Estimates, from a fitted model

# ML-estimated photoelectric threshold [eV]; ML-estimated rigidity [GPa]
KBaH6N3: 3.89 13.6
Al0.4Nd0.6P: 4.90 44.9
Te0.79Se0.21: 5.36 14.4
BeSiP2: 6.04 72
CsBr0.94Cl0.06 (#221): 6.75 8.4
Mo3Ir4S12: 5.66 44.9
Ne0.99Bi0.01: 15.84 1.73
Ba0.95Ca0.05O: 3.84 36.0